Surrogate-model predictions

P4/mmm PdHg(110) on Pnma Co2Si(101) was studied in ML-r2SCAN+rVV10, where its work of separation W$_{sep}$ equals 3.09 J/m^2.
a ZrB$_{12}$ (110)/LaRu$_2$ (110) stack was studied in ML-r2SCAN+rVV10, where its work of separation W$_{sep}$ equals 4.86 J/m^2.
the VSi-ended V$_3$Si (001)/Sn (100) interface was studied in ML-r2SCAN+rVV10 (remark: this method has passed no lab check, and failed one on pairs that react), where its work of separation W$_{sep}$ equals 2.41 J/m^2.
Within ML-r2SCAN+rVV10, a Sm$_2$O$_2$S (0001)/Tl$_2$O (0001) stack is found to have a work of separation W$_{sep}$ of 0.43 J/m^2.
Within ML-r2SCAN+rVV10, a V$_3$B$_4$ (001)/Li$_2$AgSb (100) stack (remark: this method failed a lab check: work of separation) is found to have a work of separation W$_{sep}$ of 2.35 J/m^2.
P63/mmc Be(10-11) on Fm-3m TbTe(100) was studied in ML-r2SCAN+rVV10, where its work of separation W$_{sep}$ equals 1.33 J/m^2.
Within ML-r2SCAN+rVV10, F-43m BeSe(110) on P212121 Ag2GeO3(011) is found to have a work of separation W$_{sep}$ of 0.72 J/m^2.
a CuSbS$_2$ (001)/TlBr (100) stack was studied in ML-r2SCAN+rVV10, where its work of separation W$_{sep}$ equals 0.33 J/m^2.
Within ML-r2SCAN+rVV10, a Pd (111)/Mg$_2$Sn (110) stack (remark: this method failed a lab check: work of separation) is found to have a work of separation W$_{sep}$ of 2.96 J/m^2.
Within ML-r2SCAN+rVV10, P6/mmm ZrB2(10-11) on R-3m RbTmO2(0001) (remark: this method failed a lab check: work of separation) is found to have a work of separation W$_{sep}$ of 0.43 J/m^2.
Within ML-r2SCAN+rVV10, I4/mcm Fe2B(101) on Pm-3m ZrRu(100) is found to have a work of separation W$_{sep}$ of 4.54 J/m^2.
a BiGaO$_3$ (100)/CuBS$_2$ (101) stack was studied in ML-r2SCAN+rVV10, where its work of separation W$_{sep}$ equals 1.02 J/m^2.
a Fe (111)/VN (100) stack was studied in ML-r2SCAN+rVV10, where its work of separation W$_{sep}$ equals 3.21 J/m^2.
Cmcm YGe(001) on Pm-3m HfIr3(100) was studied in ML-r2SCAN+rVV10, where its work of separation W$_{sep}$ equals 4.14 J/m^2.
Within ML-r2SCAN+rVV10, a CoB (001)/Ru (10$\bar{1}$0) stack is found to have a work of separation W$_{sep}$ of 5.05 J/m^2.
a Nb$_3$Sn (111)/Cs$_2$SnCl$_6$ (111) stack was studied in ML-r2SCAN+rVV10 (remark: this method failed a lab check: work of separation), where its work of separation W$_{sep}$ equals 1.63 J/m^2.